These calculated values have been blurred a little, so none is exact.

What does approximate HSE06 give for the association energy (positive = bound) for EF = Ev + Eg/2 of a Li–vacancy defect pair (Li_Zn–V_Ga) in IGZO (P2/m, modeled as an ordered alloy) (remark: Li_Zn–v_Ga(0) can rearrange into a lower defect; Li_Zn–v_Ga can rearrange into a lower defect; the host may rearrange around v_Ga(0); v_Ga can rearrange into a lower defect)? about 0.56 eV.
For reference, the approximate HSE06 E_seg (relative to bulk GaN) for interstitial F at the AlN/GaN(0001) interface (2.85×10¹⁴/cm²) is -0.6 eV.
The approximate r²SCAN ΔE_seg per defect for the Ru(11-22) GB with O_i at site 1 is -0.33 eV.
Next is a Σ7(123) Rh GB whose interstitial site 2 is occupied by O, where approximate HSE06 (Ansatz, on a learned potential's structure, mesh ang: 24) puts the ΔE_seg per defect at -0.54 eV.
